ML-r²SCAN, quasi-harmonic to first order gives RbCuC2 in P4_2/mmc a direction-averaged linear expansion coefficient αL(300 K) computed with the r2SCAN functional of 18.9 ×10⁻⁶ K⁻¹.